Formula	Symmetry	Functional	Result
Ba2Cu(OH)6	P21/c	ML-DFT (r2SCAN)	valence-band hole effective mass 20.2 mₑ
SrLaTcN4	P21/m	an ML model of a calculation of effective masses (r2SCAN on HSE06's structure, without spin-orbit coupling)	avg. m_h* 4.0 mₑ
triclinic Hf2H6Cl3O2Ta	#2	ML-r2SCAN+rVV10	valence-band hole effective mass 1.74 mₑ
monoclinic B6H4Cl2CuSi2S	#11	ML-r2SCAN+rVV10	valence-band hole effective mass 2.63 mₑ